compound  symmetry  theory  result
Sc2TeS2  #71  ML-HSE06  high-frequency dielectric constant 7.61
Dy4O4(BO3)Cl  #14  ML-HSE06  high-frequency dielectric constant 3.56
Pb8O5(AsO4)2  #12  ML-r²SCAN  high-frequency dielectric constant 4.87
CaVGeO5  #15  ML-HSE06  high-frequency dielectric constant 4.22
AgMg2AlTe4  #121  ML-r2SCAN and r2SCAN+rVV10  high-frequency dielectric constant 6.16
SrMg8Nb2Ni16O38  #136  ML-r2SCANh  high-frequency dielectric constant 6.27
Be2SnAs5  #12  ML-r²SCAN  r2SCAN electronic dielectric constant 12.9
Ba3AlHO4  #62  ML-HSE06  high-frequency dielectric constant 3.54
Ta2O5  #5  ML-r²SCAN  r2SCAN electronic dielectric constant 5.23
Na2PdSeS  Cmc21  ML-r²SCAN  high-frequency dielectric constant 6.65
Ba2Sr2Cu2Si2NiO11  #43  ML-HSE06  high-frequency dielectric constant 3.43
KOsONCl5  #2  ML-HSE06  high-frequency dielectric constant 3.44
C4H12AuN  #129  ML-r²SCAN  r2SCAN electronic dielectric constant 2.86
Pb2SnO4  #135  ML-r2SCANh  high-frequency dielectric constant 4.52
PdC2O4  #122  ML-r²SCAN  high-frequency dielectric constant 3.51
CsKZrTe3  #63  ML-r²SCAN  r2SCAN electronic dielectric constant 6.17
LiLa(BH4)4  #111  ML-r2SCAN and r2SCAN+rVV10  high-frequency dielectric constant 2.51
MnSb2Te4  #160  ML-r²SCAN  r2SCAN electronic dielectric constant 23.3
TlGeCl3  #11  ML-r²SCAN  r2SCAN electronic dielectric constant 3.91
BaGe7P10  #7  ML-r²SCAN  r2SCAN electronic dielectric constant 11.2
BaGa2GeS6  #1  ML-r²SCAN  high-frequency dielectric constant 5.27
K2Te  #62  ML-HSE06  high-frequency dielectric constant 3.66
C3O6Cl8  #147  ML-HSE06, on the structure from r2SCAN+rVV10  electronic contribution to the relative permittivity at the HSE06 level 2.54
BaGa2Te4  #66  ML-r2SCAN and r2SCAN+rVV10  high-frequency dielectric constant 7.48